Estimated by a model fitted to DFT

formula & space group & case & theory & remark & result \\
\hline
2H-AlN & - & B on Al's site next to interstitial Ni & estimated HSE06 & shallow levels aren't counted & ε(0/-1) − E_V 5.36 eV \\
zinc-blende InP & F-43m & complex of substitutional C on the P sublattice and interstitial Ni & ML-HSE06 & - & charge-conserving binding energy for C_P(-1) + Ni_i(0) → C_P–Ni_i(-1) 0.33 eV \\
wurtzite GaN & P63mc & F_i-Fe_i complex & ML-estimated HSE06 & - & binding energy (positive if they attract) (between neutral defects) 2.96 eV \\
4H-SiC & P63mc & substitutional Au on the Si sublattice next to a vacancy on the Si site & ML-estimated HSE06 & - & binding energy when E_F lies at mid-gap 0.8 eV \\
theta-Al2O3 & - & complex of cadmium substituting for aluminum and tin substituting for aluminum & ML-predicted HSE06 & - & binding energy in the neutral charge state 4.86 eV \\
HfO2 & Pca21 & complex of a calcium atom occupying a hafnium site and an extra, interstitial chromium atom & ML-predicted HSE06 & shallow levels aren't counted & location of ε(+2/+1) above the valence band edge 1.73 eV \\
bixbyite In2O3 & - & extra Cl atom between lattice sites and a single In vacancy side by side & surrogate HSE06 & shallow levels aren't counted & +1/-2 ionization level above the VBM 1.79 eV \\
monoclinic ZrO2 & - & diffusing Mo interstitials, q = +1 & estimated HSE06 & - & migration barrier 2.68 eV \\
SiO2 & P3221 & H atom at an interstitial site carrying total charge -1, α-quartz & ML-estimated HSE06 & - & long-range migration barrier 0.74 eV \\
C-type Sc2O3 & - & Si on O's site next to Ti on Sc's site & surrogate HSE06 & shallow levels aren't counted & +7/+5 transition level relative to the CBM (downward) 3.83 eV \\
wurtzite ZnO & P63mc & La on the Zn sublattice and the P-on-O substitution side by side & ML-predicted HSE06 & - & energy lowering upon pairing, La_Zn(+1) + P_O(-1) → La_Zn–P_O(0) 0.51 eV \\
diamond cubic Si & Fd-3m & As on Si's site next to interstitial vanadium (V, which isn't a vacancy) & ML-predicted hybrid DFT (HSE06) & - & binding energy of the complex (As_Si¹⁺ + vanadium_i⁰ ⇌ (As_Si-vanadium_i)¹⁺, isolated defects minus complex) 0.16 eV \\
quartz-type GeO2 & - & S-on-O substitution and interstitial Co side by side & estimated HSE06 & shallow levels aren't counted & ε(+1/-1) measured down from the conduction band edge 0.55 eV \\
zinc-blende BAs & - & Ni occupying one B site in the first coordination shell of Na at a site normally held by B & surrogate HSE06 & shallow levels aren't counted & thermodynamic charge transition level (-1/-2) from the valence band 1.16 eV \\
β-silicon nitride & - & Sc replacing Si neighboring vanadium in an interstitial position & estimated HSE06 & - & association energy (Fermi energy at mid-gap, energy cost of separating the pair) 1.11 eV \\
cubic Y2O3 & Ia-3 & nearest-neighbor pair of a Zr atom occupying an Y site and a Mn_Y substitution & ML-estimated HSE06 & - & binding energy when E_F lies at the conduction band's bottom 0.03 eV \\
diamond-cubic Ge & Fd-3m & In_Ge-Te_Ge complex & ML-HSE06 & - & binding energy (attraction positive) for In_Ge(-1) + Te_Ge(+2) → In_Ge–Te_Ge(+1) 0.89 eV \\
c-BN & - & Al_B-Ta_B complex & estimated HSE06 & shallow levels aren't counted & transition level above valence band (0/-1) 5.22 eV \\
zinc-blende SiGe & - & complex of substitutional S on the Si site and substitutional Sn on the Ge site at nearest-neighbour separation, an ordered alloy & ML-estimated HSE06 & - & binding energy for S_Si(0) + Sn_Ge(0) → S_Si–Sn_Ge(0) 0.32 eV \\
anatase TiO2 & - & Hf on Ti's site next to Sn on Ti's site & ML-predicted HSE06 & - & fixed-charge binding energy for Hf_Ti(0) + Sn_Ti(0) → Hf_Ti–Sn_Ti(0) -0.05 eV \\
CaF2 & Fm-3m & vacancy-mediated Ge diffusion, fluorite-type, on Ca's site, paired with a vacancy of Ca, charge -2 & estimated r2SCAN & - & diffusion barrier 1.75 eV \\
molybdenite (MoS2) & P63/mmc & Al occupying one Mo site and a single Li interstitial on neighbouring sites & ML-HSE06 & shallow levels aren't counted & 0/-1 level below the conduction band minimum 1.31 eV \\
InGaZnO4 & P2/m & nearest-neighbor pair of Y on the Zn site and a Ge atom occupying a Ga site, an ordered alloy & surrogate HSE06 & - & reaction energy gain for Ge_Ga(+1) + Y_Zn(+1) → Ge_Ga–Y_Zn(+2) -0.25 eV \\
zinc-blende CdTe & - & N replacing a Te atom paired with W at a Cd site & surrogate HSE06 & shallow levels aren't counted & position of the +1/0 level above the VBM 1.02 eV \\
HfZrO4 & Pc & La at a site normally held by Zr with substitutional Mg on the Zr site as its nearest neighbour, an ordered alloy & surrogate HSE06 & shallow levels aren't counted & transition level above valence band (+2/+1) 0.4 eV \\
HfSiO4 & I41/amd & Sr on Hf's site next to Ti on Hf's site & surrogate HSE06 & shallow levels aren't counted & transition level above valence band (+1/0) 0.31 eV \\